Crystal, Method, Remark, Estimated gap with tail states [eV]
amorphous Si95Y5 oxide, ML-DFT-HSE06, a learned potential made the glass, 6.26